Surrogate-model predictions

1. CrI$_{3}$ (0001) [R$\bar{3}$] covered by Ti$_{2}$GaN (0001) [P6$_{3}$/mmc]: ML-r²SCAN+rVV10 (remark: this method failed a lab check: work of separation) work of separation 1.79 J/m²
2. ZnV$_{2}$O$_{6}$ (001) [C2/m] covered by MgBe$_{2}$N$_{2}$ (10$\bar{1}$1) [P$\bar{3}$m1]: ML-r²SCAN+rVV10 work of separation 1.24 J/m²
3. Ag (111) [Fm$\bar{3}$m] covered by Pd$_{13}$Te$_{3}$ (111) [Fd$\bar{3}$m]: ML-r²SCAN+rVV10 work of separation 2.41 J/m²
4. Pm-3m LiTl(110) on Ibam Ba2ZnAs2(010): ML-r²SCAN+rVV10 (remark: this method failed a lab check: work of separation) work of separation 0.65 J/m²
5. Cmc21 K2S3(110) on Pna21 ZnSiN2(100): ML-r²SCAN+rVV10 work of separation 0.69 J/m²
6. I41md NbP(101) on I4/m CsAgO(101): ML-r²SCAN+rVV10 (remark: this method failed a lab check: work of separation) work of separation 1.38 J/m²
7. P63/mmc Hf2S(10-12) on P63/mmc Zr(10-10): ML-r²SCAN+rVV10 work of separation 3.48 J/m²
8. Ru$_{4}$Si$_{3}$ (010) [Pnma] covered by SrPd$_{5}$ (10$\bar{1}$0) [P6/mmm]: ML-r²SCAN+rVV10 work of separation 3.75 J/m²
9. ScNbO$_{4}$ (010) [P2/c] covered by FePd (101) [P4/mmm]: ML-r²SCAN+rVV10 (remark: this method failed a lab check: work of separation) work of separation 0.94 J/m²
10. Ca$_{3}$SnO (110) [Pm$\bar{3}$m] covered by Hf$_{5}$Si$_{3}$ (10$\bar{1}$0) [P6$_{3}$/mcm]: ML-r²SCAN+rVV10 (remark: this method failed a lab check: work of separation) work of separation 1.25 J/m²
11. Pnma Sn2S3(001) on Fm-3m SnTe(111): ML-r²SCAN+rVV10 work of separation 0.33 J/m²
12. InS (010) [Pnnm] covered by Ca$_{3}$PN (110) [Pm$\bar{3}$m]: ML-r²SCAN+rVV10 work of separation 1.04 J/m²